These calculated values have been blurred a little, so none is exact.

Note on an aluminum–gallium defect pair (Al_Zr–Ga_Hf) in HfZrO4 (Pc, atomically ordered alloy): metastable trap depth Ec − Et (-/2-) with approximate HSE06 is 3.97 eV.
This section concerns monoclinic Al2O3(100) covered by AlInP2(001) [zincblende (100)], whose CBO (AlInP2 − Al2O3) in approximate r2SCAN+rVV10 with HSE06 band edges is about -1.49 eV.
In the approximate HSE06+SOC description of the Si0.5Ge0.5/amorphous Ti0.33(Si,Ge)0.67 interface (sample 4) with Sn in place of Si at site 1 of layer 3 (neighboring atoms: 3 Ge and 1 Si), the E_seg relative to the bulk is 0.13 eV.
The CBO (InOF − ThSiO4) for ThSiO4(100) covered by InOF(011), according to approximate r2SCAN+rVV10 with HSE06 band edges, is about -3.60 eV.
Question: For Ge in place of Al or In at the interface of In0.5Al0.5As on InP(001) (0.72×10¹⁴ per cm²), what is the ΔE_seg (In0.5Al0.5As bulk → interface) in approximate r²SCAN? Answer: -0.04 eV.
